Estimates for ideal, clean interfaces

Formula  Theory  Remark  Work of separation [J/m²]
I4/mmm MoSi2(001) deposited on P-31m PbSb2O6(11-20)  ML-predicted r²SCAN+rVV10  this method failed a lab check: work of separation  2.66
I4/mmm NbGa3(112) deposited on Fd-3m LaRh2(110)  ML-predicted r²SCAN+rVV10  -  3.13
P213 PdGa(100) deposited on Fm-3m HgF2(111)  ML-predicted r²SCAN+rVV10  this method failed a lab check: work of separation  1.58
Pm-3m SrTiO3(100) on Fm-3m SnTe(100)  ML-predicted r²SCAN+rVV10  -  0.58
I4/mcm Hf2Ge(112) on Pm-3m YZn(100)  ML-predicted r²SCAN+rVV10  -  2.87
Fm-3m YB12(111) deposited on R-3m Sr3P2O8(0001)  ML-predicted r²SCAN+rVV10  this method failed a lab check: work of separation  0.52
zinc blende-type BN(110)–Tl(0001) interface  ML-predicted r²SCAN+rVV10  this method failed its lab check  0.74
NiAl(110) on Ga2O3(010) (β-gallia structure)  ML-predicted r²SCAN+rVV10  this method failed a lab check: a work of adhesion's change between two substrates  2.78